PtW3N (space group Pm-3m) by ML-r²SCAN => bulk modulus 340 GPa
W2CuLa6O13Cl5 (space group P-1), (-111) facet by ML-RPBE => adsorption energy of H2O by RPBE -0.72 eV
PbTm2Te (space group R-3m), (01-12) facet by an ML model of the study of adsorption in HSE06+D4 (starting from r2SCAN's structures) => adsorption energy of CO by HSE06+D4 -1.17 eV
MgN2C2 (space group Cmce), Cu on the Mg site by ML-HSE06 (remark: further charges may be stable) => transition level above valence band (0/-1) 2.65 eV
bcc Cr (110)/cubic CaO (100) interface by ML-r2SCAN+rVV10 with HSE06 band edges (remark: this method failed a lab check) => electron barrier 1.86 eV
GaP0.375As0.625/Al0.875Ga0.125As0.875P0.125 heterojunction on GaP0.9375Sb0.0625(001) by ML-HSE06 with spin–orbit coupling (remark: this method failed a lab check) => electron barrier from the first layer into the second -0.46 eV
tetragonal Mn2Au (001)/hexagonal BeO (10-10) interface by ML-r2SCAN+rVV10 with HSE06 band edges (remark: this method failed a lab check) => electron barrier 4.80 eV
GaSrS3 (space group P-1), S(i) diffusion, path: the easiest by ML-r2SCAN+rVV10 on a learned potential's paths => migration barrier 0.70 eV
Al3Be2ScRaN6 (space group P-1), (001) facet, from the bulk band edges by ML-r²SCAN => ionization energy 2.52 eV
RhTa3Ge2C (space group F-43m) by ML-r²SCAN => phonon-limited resistivity at 300 K 86 μΩ cm
Lu2FrS4 (space group P-1) by ML-r2SCAN+rVV10 => hole mass 1.41 m_e
Au (111) on CaZrO3 (001) by ML-r2SCAN+rVV10 (remark: this method failed a lab check) => work of separation 0.84 J/m²
InP0.5As0.5/In0.5625Al0.4375As0.3125Sb0.6875 heterojunction on In0.8125Ga0.1875As(001) by ML-HSE06 with spin–orbit coupling (remark: this method failed a lab check) => electron barrier from the first layer into the second 0.73 eV
Ti3HfP2 (space group I4mm), (100) facet by an ML model of the study of adsorption in HSE06+D4 (starting from r2SCAN+rVV10's structures) => adsorption energy of CO by HSE06+D4 -3.46 eV
FrBiMgTe3 (space group P21/m) by ML-r2SCAN+rVV10 => hole mass 1.15 m_e
URhHg (space group P-62m) by ML-r²SCAN => plasma frequency 2.01 eV